compound	space group	case	functional	remark	result
Au₃Cu/F-terminated diamond (100) stack	-	-	ML-r2SCAN with HSE06 band edges	this method failed a lab check	Schottky barrier to the conduction band 1.70 eV
amorphous Ge8Si8Ga5Te79	-	-	ML-HSE06	a learned potential made the glass	predicted gap without tail states 1.33 eV
cubic PtAl (100) on monoclinic Pb₂O₃ (10-1)	-	-	ML-r2SCAN+rVV10 with HSE06 band edges	this method failed a lab check	Schottky barrier to the conduction band 0.36 eV
Ba2ZrF8	Pnma	-	ML-r²SCAN	-	mh 16.4 m_0
monoclinic Ba₃Sc₂NbWC₉	C2/m	(110) face	ML-r²SCAN	-	surface energy per unit area 0.71 J/m^2
orthorhombic Li₃Cd₂NbO₆	Fddd	-	ML-HSE06	-	predicted Eg 4.19 eV
monoclinic La₄Mn₅Si₄O₂₂	C2/m	-	ML-HSE06	-	ε∞ 4.00
Al₀.₅₈La₀.₂₃Si₀.₁₂Ta₀.₀₇O₁.₆₃ glass	-	-	ML-r²SCAN	a learned potential made the glass	predicted band gap including tail states 4.22 eV
Pb3Y4F18	I-43m	F on Y's site, in the growth that favours it most	ML-r2SCAN with HSE06 band edges	further charges may be stable	ΔHf (EF = E_VBM + Eg/2) 0.58 eV
amorphous B28Sr28Mn28Ca16 oxide	-	-	ML-r2SCAN+rVV10	a learned potential made the glass	per-atom formation energy -2.65 eV/atom
monoclinic PtTe₂O₇	P2₁/c	-	ML-r2SCAN and HSE06	-	static dielectric constant κ 12.3
triclinic Ta₃AlP₇SO₂₈	P-1	-	ML-r²SCAN	-	mh 14.4 m_0
V (110) coating on bixbyite-structured In₂O₃ (110)	-	-	ML-r2SCAN+rVV10	this method failed a lab check	interfacial cleavage energy 3.72 J/m^2
Mn9RuCu2	P-3m1	-	ML-r²SCAN	-	bulk modulus 101 GPa
rhombohedral Au₂Be₁₃Te₁₄	R3m	-	ML-r2SCAN+rVV10	-	predicted Eg 0.71 eV
monoclinic Sc₂Sn₂O₇	P2₁/m	(101) face	ML-r²SCAN	-	surface energy per unit area 0.89 J/m^2
copper containing dissolved gold at 700 kelvin	-	-	ML-r²SCAN	-	free energy change per solute atom on segregation from the bulk to grain boundaries -0.32 eV
Rh	Fm-3m	dilute Sn solute	ML-r²SCAN	-	solution energy relative to the elemental solute -0.70 eV
V₃Ir/ZnO (0001) stack	-	-	ML-r²SCAN	-	interface energy E_int -0.53 J/m^2
ZrO₂/HfMo interface	-	-	ML-r²SCAN	a learned potential made the glass; this method failed a lab check	effective metal work function 3.76 eV
monoclinic ZnTiNb₂O₈	P2	-	ML-r2SCAN+rVV10, quasi-harmonic to first order	-	r2SCAN-calculated average linear thermal expansivity at T = 300 K 6.8 ppm/K
TaCr2 on β-Ga2O3(-201)	-	-	ML-r2SCAN with HSE06 band edges	this method failed a lab check	Schottky barrier to the conduction band -0.08 eV
LaPd2Si2	P4/nmm	(201) surface	ML-r2SCAN+rVV10	-	vacuum work function 3.79 eV
tetragonal BaAu₂BiSb	P4/nmm	neutral Ba vacancy (V_Ba), Ba-rich	ML-r2SCAN+rVV10	-	E_f 4.11 eV